These calculated values have been blurred a little, so none is exact

diamond (carbon), B on a lattice site adjacent to Si on a lattice site by approximate HSE06 → binding energy (positive means attraction) for EF at the VBM 0.88 eV